Estimated by a model fitted to DFT

With ML-estimated HSE06, we obtain for tungsten at a hafnium site next to an oxygen vacancy in HfO2 in Pca21 a neutral complex dissociation energy of 0.81 eV.
Calculations on Si-site H with an adjacent Si vacancy in the +1 charge state in 3C-SiC with ML-HSE06 yield a migration barrier of 4.87 eV.